Approximate values from a learned model (not simulated directly)

We ran ML-r²SCAN on Ag2CdSnS4 in P1 and found that its average linear thermal expansivity at room temperature is 5.3 ×10⁻⁶ K⁻¹. We ran ML-r²SCAN on ZrSn2 in I4/mcm and found that its average linear thermal expansivity at room temperature is 12.0 ×10⁻⁶ K⁻¹. When Sr2RhTaO6 in Fm-3m is calculated with ML-r²SCAN, quasi-harmonic to first order, the direction-averaged linear expansion coefficient α_L(300 K) computed with the r2SCAN functional is 6.6 ×10⁻⁶ K⁻¹. When GeO in P2/c is calculated with ML-r²SCAN+rVV10, the average linear thermal expansivity at room temperature is 14.9 ×10⁻⁶ K⁻¹.